ML-r²SCAN gives CdS (101̄0) covered by Zr₃Ir an interfacial energy γ of -1.06 J m-2.

ML-r²SCAN predicts that AlAs (001) covered by MoSi₂ has an interfacial energy γ of 2.14 J m-2.

ML-r²SCAN gives LaRu2 on O-terminated diamond(111) an interfacial energy γ of -4.72 J m-2.

ML-r²SCAN predicts that 6H-SiC (0001̄) covered by Nb₃Te has an interfacial energy γ of 1.63 J m-2.